Predictions of a model fitted to DFT for materials that may not exist (not calculations).

Formula, Space group, Case, Theory, Remark, Result
MoFe3Nb4, Pmmm, -, ML-r2SCAN meta-GGA, -, density of states at the Fermi level 0.79 per eV per atom
C6Au12N4OSe, P-1, -, ML-r²SCAN+rVV10, -, bulk modulus 60 GPa
BaSc2(As2O7)2, P-1, -, ML-r2SCAN meta-GGA, -, total integrated IR intensity 14908 km/mol
Sn6Zn2BeMn3Se12, P21, -, ML-r²SCAN+rVV10, -, ratio of bulk modulus to shear modulus 2.20
Na2RbP3O9, P-1, -, ML-r²SCAN shifted to the HSE06 gap, -, energy at which direct absorption first reaches 1 per micrometre 8.01 eV
Ta3Ni6GeIr4, Cmmm, -, ML-DFT-LDA, -, crystal density 16.2 g cm⁻³
Na3F4, I4/mmm, -, ML-r2SCAN meta-GGA, -, volume-specific absorption cross-section σ_abs/V of a small sphere in H₂O (700–1350 nm) 13.1 μm²/μm³
Y3Mn2Te6, C2/m, -, ML-r²SCAN+rVV10, -, hyperbolic bandwidth 0.000 eV
GaInSrBaO5, C2, "F dopant on an O site (F_O), growth conditions most conducive to defect formation", ML-r²SCAN with HSE06 band edges, further charges may be stable, formation energy in the 0 charge state with the Fermi level at the valence band maximum 1.59 eV
P3W2Se11Br3Cl2, C2/m, -, ML-r²SCAN+rVV10, -, phonon free energy at 100 K 26.3 meV per atom
Mg2LiTlO3, P212121, -, ML-r2SCAN meta-GGA, -, wavenumber of the highest-lying longitudinal polar phonon 715 1/cm
KNi2S3, R-3m, -, ML-r²SCAN shifted to the HSE06 gap, -, refractive index perpendicular to the c axis at 589 nm 3.89
CaMg4Zn2, P42/mnm, -, ML-r2SCAN meta-GGA, -, volume-specific absorption cross-section σ_abs/V of a small sphere in H₂O (400–700 nm) 13.7 μm²/μm³
Pt16Ni3CuGa6Cr2, Amm2, -, ML-r2SCAN meta-GGA, -, solar absorptance of an opaque sample 36.9 %
YZn2AlSi, Imm2, -, ML-r2SCAN meta-GGA, -, P-wave velocity VP 5.58 km s⁻¹
K2LaOBr5, I4mm, -, ML-r²SCAN+U shifted to the HSE06 gap, -, estimated absorption onset energy minus bandgap 0.115 eV
Sc2H3P3O9, Pnma, -, ML-r2SCAN meta-GGA, -, polaronic electron mass 12.1 m_e
OsHfS, F-43m, -, ML-r²SCAN+rVV10, -, cohesive energy of the solid 6.78 eV per atom
Cu2MgCaSr, Pbam, -, ML-r2SCAN meta-GGA, -, ρλ product along the best axis 14.5 ×10⁻¹⁶ Ω m²
Y3ThRu4Pt, Imma, -, ML-r2SCAN meta-GGA, -, volume-specific absorption cross-section σ_abs/V of a small sphere in H₂O (400–700 nm) 14.1 μm²/μm³
Rh16Pt3V2Se, Pmm2, -, ML-r2SCAN meta-GGA, -, unscreened Drude ħω_p 3.94 eV
ZrHfSr2O6, P21/c, -, ML-r2SCAN meta-GGA, -, ε_ionic 25.7
Ta2V2GaBiPd18, P4/mmm, -, ML-r2SCAN meta-GGA, -, lowest-energy plasmon 12.0 eV
BiZr2Sc, Cmcm, -, ML-r2SCAN meta-GGA, -, λ_dip (reflectance) 518 nm
HgCdSe2, Pmc21, -, ML-r2SCAN meta-GGA, -, position of the strongest infrared absorption band 143 1/cm
BaMnIrO6, P312, at 300 K, ML-r²SCAN+U, -, median group speed of heat-conducting phonon modes 2.36 km s⁻¹
AuIr3NiAl2Mg4La3, Amm2, -, ML-r2SCAN meta-GGA, -, density of states at the Fermi level 0.490 per eV per atom
TiSi2(010) (Cmcm)/SnO(001) stack, -, -, ML-r²SCAN+rVV10, -, dipole potential step across the interface -0.29 eV
(001)-oriented Sr3SiO surface, Pnma, from the bulk band edges, ML-r²SCAN+rVV10, -, electron affinity 1.41 eV
Ag9Al6Ca9K, Cmcm, -, ML-r2SCAN meta-GGA, -, imaginary part of the interband dielectric function at 0.75 eV 48.9
TiCaO3, I4/m, -, ML-r2SCAN meta-GGA, -, total magnetic moment per atom 0.000 Bohr magnetons per atom
P4/mmm TiAl(110) on Amm2 KNbO3(100), -, -, ML-r²SCAN+rVV10, -, shortest interfacial contact distance 1.88 angstrom